{"formula": "K2Rb2OCl2", "sg": "Pmmn", "xc": "ML-r2SCAN+rVV10", "hole effective mass mh* [m_e]": 2.2}